These calculated values have been blurred a little, so none is exact

formula & system & method & remark & result \\
\hline
α-Al2O3 & Zn_Al substitutional defect paired with substitutional Zr on the Al site at nearest-neighbour distance & approximate HSE06 & - & energy gain upon Zn_Al(+1) + Zr_Al(+1) → Zn_Al–Zr_Al(+2) -0.31 eV \\
ferroelectric orthorhombic HfO2 & Zr on Hf's site next to a vacancy of Hf & approximate HSE06 & Zr_Hf–v_Hf(-4) may not be converged; Zr_Hf–v_Hf can rearrange into a lower defect; v_Hf(-4) may not be converged; v_Hf can rearrange into a lower defect & binding energy (positive if they attract) (Fermi level at the conduction band's bottom) -0.46 eV \\